Approximate values from a learned model for known or invented materials.

ML-RPBE run on Sb8Ge7(001) slab (space group No. 139) finished: E_ads(N) from RPBE = 1.34 eV
ML-RPBE run on MgHf4N5(001) slab (space group No. 87) finished: E_ads(H) from RPBE = -0.33 eV
ML-r²SCAN run on ZnP3O9(010) slab (space group No. 9) finished: ΔE_H* (r2SCAN) = -1.84 eV
ML-RPBE run on Ti3InC(100) slab (space group No. 221) finished: E_ads(H) from RPBE = -0.71 eV
an ML model of the study of adsorption in HSE06+D4 (starting from r2SCAN's structures) run on Fe3CoAl4(211) slab (space group No. 123) finished: HSE06-D4 Ead of H = -0.87 eV
ML-BEEF-vdW, on RPBE's structures run on Nb3In2N(221) slab (space group No. 213) finished: H adsorption energy (BEEF-vdW) = -0.95 eV
ML-r²SCAN run on CoPd3 (space group Pm-3m), (110) surface finished: ΔE_S* (r2SCAN) = -1.90 eV
ML-RPBE run on Y5PdIn4 (space group P4/mmm), (001) surface finished: E_ads(N) from RPBE = -1.96 eV
an ML model of the study of adsorption in HSE06 (starting from r2SCAN's structures) run on Sc4NIBr4 (space group C2/m), (20-1) surface finished: ΔE_ads(H2O) at the HSE06 level = -0.56 eV
an ML model of the study of adsorption in HSE06 (starting from r2SCAN's structures) run on Ca2InAsO6 (space group P21/c), (10-1) surface finished: HSE06-calculated hydrogen adsorption energy ΔE_H = -0.92 eV
ML-RPBE run on MnAl5Zn2Ga5Ni10 (space group C2/c), (20-1) surface finished: ΔE_ads(OH) at the RPBE level = -0.49 eV
an ML model of the study of adsorption in HSE06 (starting from r2SCAN+rVV10's structures) run on calcium orthostannate(100) slab (space group No. 40) finished: HSE06-calculated hydrogen adsorption energy ΔE_H = 0.52 eV
ML-r²SCAN run on Pb5InTe4(101) slab (space group No. 139) finished: ΔE_H* (r2SCAN) = 0.45 eV
an ML model of the study of adsorption in HSE06+D4 (starting from r2SCAN's structures) run on BaCuTi(10-12) slab (space group No. 194) finished: HSE06-D4 Ead of S = -3.35 eV
ML-r²SCAN run on Ti2VBC2(130) slab (space group No. 63) finished: ΔE_Cl* (r2SCAN) = -2.25 eV
an ML model of the study of adsorption in HSE06+D4 (starting from r2SCAN's structures) run on RhAu3Ga8(111) slab (space group No. 221) finished: HSE06-D4 adsorption energy of CO = -0.88 eV